Formula; Theory; Grain boundary segregation free energy [eV]
solid solution of chromium in tungsten at a temperature of 900 K; ML-DFT-r2SCAN; -0.58
solid solution of manganese in nickel at a temperature of 550 K; ML-DFT-r2SCAN; -0.21
solid solution of strontium in silver at a temperature of 700 K; ML-DFT-r2SCAN; -0.87
solid solution of carbon in aluminum at a temperature of 500 K; ML-DFT-r2SCAN; -0.49
solid solution of gallium in rhodium at a temperature of 400 K; ML-DFT-r2SCAN; -0.34
solid solution of chromium in iridium at a temperature of 800 K; ML-DFT-r2SCAN; -0.10
solid solution of bromine in nickel at a temperature of 600 K; ML-DFT-r2SCAN; -1.27
solid solution of titanium in palladium at a temperature of 650 K; ML-DFT-r2SCAN; -0.02
O in Al at 900 K; ML-DFT-r2SCAN; -0.29
solid solution of oxygen in silver at a temperature of 900 K; ML-DFT-r2SCAN; -0.32
Mg in W at 600 K; ML-DFT-r2SCAN; -0.77
solid solution of potassium in tantalum at a temperature of 700 K; ML-DFT-r2SCAN; -1.74